These calculated values have been blurred a little, so none is exact

4H-SiC, single Si vacancy directly beside Ti at a site normally held by Si
functional: approximate HSE06
remark: Ti_Si–v_Si(-4) may not be converged; Ti_Si–v_Si can rearrange into a lower defect; v_Si can rearrange into a lower defect
reaction energy gain for Ti_Si(-1) + v_Si(-3) → Ti_Si–v_Si(-4): 0.63 eV